Estimated by a model fitted to DFT

| Compound | Theory | Work of separation per unit area [J/m^2] |
|---|---|---|
| R-3m Bi(01-12)/P4/mmm NbIr(100) | ML-estimated r²SCAN+rVV10 | 2.69 |